the rubidium sodium silver antimonide RbNa2Ag3Sb2 (R-3m, #166) was studied in ML-r²SCAN+rVV10, where its distance to the next valence band equals 0.000 eV.
Within ML-HSE, TaNb2Sb3O12 (P-1, #2) is found to have a density of 6.24 g/cm³.
Within ML-r²SCAN, BaAl2Sn2 intermetallic (P4/nmm, #129) is found to have an interband ε2 (5 eV) of 4.83.
Cs3InCl6 (P21/c) was studied in ML-r²SCAN+rVV10 shifted to the HSE06 gap, where its onset of direct absorption at 10 per μm equals 5.73 eV.
the barium iron oxide Ba3Fe2O6 (R-3c, #167) was studied in ML-r²SCAN+U shifted to the HSE06 gap, where its predicted onset above band gap equals 0.109 eV.
Within ML-r²SCAN, Sr3Ho2Ni2Sn2Ge6 (P23, #195) (remark: 4f moments left out) is found to have a net moment of 0.000 μB per atom.
Within ML-r²SCAN, the europium manganese niobium phosphide EuMn2Nb5P5 (Pma2, #28) is found to have a log moment slope with log volume of 0.61.
the zirconium copper germanide Zr9Cu3Ge2 (P-3m1, #164) was studied in ML-r²SCAN, where its largest atomic moment equals 0.218 μB.
Within ML-HSE, KTbSe2 (P63/mmc) (remark: 4f levels left out) is found to have a predicted least direct gap of 3.53 eV.
PrPd2Ga2 intermetallic (I4/mmm, #139) was studied in ML-r²SCAN, where its interband ε2 (2 eV) equals 8.1.
CeCoAl (P-62m) was studied in ML-r²SCAN, where its permittivity at 633 nm (ε2) equals 26.4.
Within ML-r²SCAN, Y3ScMn2 intermetallic (Ibam, #72) is found to have a magnon bandwidth of 193 meV.
Ta2GaZn intermetallic (Cmcm, #63) was studied in ML-r²SCAN, where its interband ε2 (1.5 eV) equals 24.3.
the calcium nickel oxide Ca4NiO5 (Fddd, #70) was studied in ML-r²SCAN, where its volume equals 12.7 Å³ per atom.
BaFeAsF (P4/nmm, #129) was studied in ML-r²SCAN, where its distance to the next conduction band of its spin equals 0.09 eV.
A neutral vacancy on the Gd sublattice in cubic Laves phase GdMg2 (Gd-rich conditions) was studied in ML-r²SCAN, where its unrelaxed formation energy equals 2.10 eV.